{"formula": "NbAu2 on top of 6H-SiC (000-1)", "xc": "ML-r2SCAN with HSE06 band edges", "remark": "this method failed a lab check", "n-type SBH [eV]": 1.3}
{"formula": "WCrK2N4", "sg": "P1", "case": "W antisite on the K site", "xc": "ML-HSE", "remark": "further charges may be stable", "(+/0) defect level above the top of the valence band [eV]": 1.2}
{"formula": "monolayer Sb2Te3 on Sn(101)", "xc": "ML-r2SCAN+rVV10", "Wad (unrelaxed) [J/m2]": 0.4}
{"formula": "Ba2BiCoO5", "sg": "P213", "xc": "ML-r2SCAN+U", "rigidity modulus [GPa]": 26}
{"formula": "Wadsley–Roth VNb9O25 (1 0 0)", "case": "from the bulk band edges", "xc": "ML-r²SCAN", "ionisation energy [eV]": 7.4}
{"formula": "IrCo4 (1 1 0)", "sg": "I4/m", "xc": "ML-r2SCAN+rVV10", "γ_surf [J/m2]": 3.0}
{"formula": "VS2/ML h-BN contact", "xc": "ML-r2SCAN+rVV10 with HSE06 band edges", "remark": "this method failed a lab check", "n-type SBH [eV]": 4.0}
{"formula": "Zn3K5Te4O12", "sg": "C2/m", "xc": "ML-r2SCAN+U", "εs": 9}
{"formula": "Ra2LaC3O9F (1 0 -4)", "sg": "P2_1/m", "case": "from the bulk band edges", "xc": "ML-HSE", "ionisation energy [eV]": 6.8}
{"formula": "NiFe4VMg2O12", "sg": "P2_1/m", "xc": "ML-r2SCAN+U", "hole effective mass [m_0]": 4}
{"formula": "Al0.48Hf0.32W0.2O1.96 glass", "xc": "ML-r2SCAN with HSE06's shift", "remark": "a learned potential made the glass; this method failed a lab check", "estimated band gap energy by the Tauc method [eV]": 4.3}
{"formula": "Pd7CoFe14O9", "sg": "P1", "xc": "ML-r²SCAN", "plasma frequency [eV]": 2.1}
{"formula": "La3NdSc9BO21", "sg": "Imm2", "xc": "ML-r²SCAN", "electron effective mass [m_0]": 2.1}
{"formula": "TiIr3 on top of ZnO (0001)", "xc": "ML-r2SCAN with HSE06 band edges", "remark": "this method failed a lab check", "n-type SBH [eV]": -0.6}
{"formula": "ScBiS2", "sg": "P2/c", "xc": "ML-r2SCAN+rVV10", "ΔEf [eV atom⁻¹]": -1.4}
{"formula": "AgPt6Pd (0 0 1)", "sg": "Amm2", "xc": "ML-r²SCAN", "γ_surf [J/m2]": 1.6}